formula	space group	system	functional	remark	trap depth E_c − E_t (0/-) [eV]
CaMgGe2O6	C2/c	W on Ge's site	ML-HSE06	further charges may be stable	0.4